Machine-learning estimates, not calculations

ML-HSE06 run on ZrSiO4 (I41/amd), Ta atom occupying a Si site next to a vacancy on the O site (remark: shallow levels aren't counted) finished: transition level for +3/+1 relative to the VBM = 2.95 eV
estimated HSE06 run on 4H-SiC, Ti at a Si site beside Ti at a Si site (remark: shallow levels aren't counted) finished: transition level above valence band (0/-1) = 2.85 eV
ML-predicted HSE06 run on silicon, complex of the Si interstitial and a single Ag atom replacing Si at nearest-neighbour separation (remark: shallow levels aren't counted) finished: 0/-1 level, VBM-referenced = 1.04 eV
ML-HSE06 run on corundum (Al2O3), interstitial O atom in the first coordination shell of substitutional Cu on the Al site (remark: shallow levels aren't counted) finished: energy of the 0/-1 transition above the valence band top = 2.04 eV
ML-predicted HSE run on baddeleyite (zirconium(IV) oxide), Sr-on-Zr substitution complexed with a vanadium interstitial (remark: shallow levels aren't counted) finished: (+1/0) defect level above the top of the valence band = 2.74 eV
ML-estimated HSE06 run on β-Ga2O3 (C2/m), Sn_Ga-N_i pair (remark: shallow levels aren't counted) finished: +3/+2 level, VBM-referenced = 0.86 eV
surrogate HSE06 run on monoclinic HfO2 (P21/c), substitutional Na on the Hf site with substitutional Si on the Hf site as its nearest neighbour (remark: shallow levels aren't counted) finished: energy of the 0/-1 transition above the valence band top = 0.9 eV